Neural-network predictions (not first-principles results).

Within ML-r2SCAN, the (102) surface of CdNi₁₆Ge₁₅ in Pm is found to have an adsorption energy of H by r2SCAN of -0.36 eV.

Within ML-RPBE, the (211) surface of Sc2MgCo in P4/mmm is found to have an adsorption energy of N by RPBE of -2.35 eV.

IrAl₆O₁₂ in R3̄ was studied in ML-HSE06, where its predicted band gap equals 1.78 eV.

B and Ni on each other's sites in Ni3B in Pnma (charge: 0) was studied in ML-r2SCAN, where its energy to exchange two nearby atoms equals 3.00 eV.

Within an ML model of a dielectric-dependent hybrid + spin-orbit coupling, the junction between KTa₀.₂₅Nb₀.₇₅O₃ and CaHfO₃, (001) orientation, at the in-plane lattice constant of KTa₀.₂₅Nb₀.₇₅O₃ (remark: this method failed a lab check) is found to have an electron barrier from the first layer into the second of 3.29 eV.

P63/mmc Co(0001) on Pm-3m TbMg(110) was studied in ML-r2SCAN+rVV10 (remark: this method failed a lab check), where its work of separation equals 3.27 J/m².

Within ML-r2SCAN, melt-quenched amorphous Ge₀.₇₂Ti₀.₁₄Sr₀.₁₄OxNy (N/(N+O) = 0.23) (remark: a learned potential made the glass) is found to have a predicted gap with tail states of 2.59 eV.

Ga₂RhRb₃Se₆ in C2/m was studied in ML-r2SCAN, where its predicted band gap equals 1.41 eV.

RhNiYbAs₂ in P4/nmm was studied in ML-PBEsol, where its formation energy equals -0.85 eV/atom.

Within ML-r2SCAN with HSE06 band edges, the Ag_{Sr} defect in SnSrO₃ in I4/mcm (in the growth that favours it most) (remark: further charges may be stable) is found to have a formation energy with Fermi level in mid gap of 1.61 eV.

Within ML-r2SCAN with HSE06 band edges, the AlGaN₂(0001)–AuCu₃ interface (remark: this method failed a lab check) is found to have an electron barrier of 1.76 eV.

Within ML-r2SCAN+rVV10, amorphous Hf67Si33 oxide (remark: a learned potential made the glass) is found to have a density of 6.97 g/cm³.

A neutral Ti vacancy in Cs2BaTiSe5 in P21 (Ti-rich) was studied in ML-r2SCAN, where its formation energy equals 5.33 eV.

Within ML-r2SCAN with hybrid band edges, the FeYO₃/4H-SiC insulator-semiconductor interface (remark: a learned potential made the glass; this method failed a lab check) is found to have an electron barrier of 0.01 eV.

TcAlSi₂₃O₄₇ in P1 (at 300 K) was studied in ML-r2SCAN, where its isotopically pure lattice thermal conductivity equals 2.98 W/(m K).

Vacancy-mediated Ca self-diffusion in Ca₂Ge₇O₁₆ in R3̄ (ion charge: 2, path: the easiest) was studied in ML-HSE06 on a learned potential's paths, where its migration barrier equals 1.51 eV.